{"compound": "Sc₅AsS₄", "space_group": "C2/m, no. 12", "method": "ML-r2SCAN meta-GGA", "bulk modulus K [GPa]": 101}